Properties predicted by machine learning for materials that may not exist

ML-r²SCAN run on Sr2CaC6O6N6 (R-3) finished: αh = 11.9
ML-r2SCAN shifted to the HSE06 gap run on Na3TeBr (Cmcm) finished: index of refraction along c at a wavelength of 589 nm = 2.06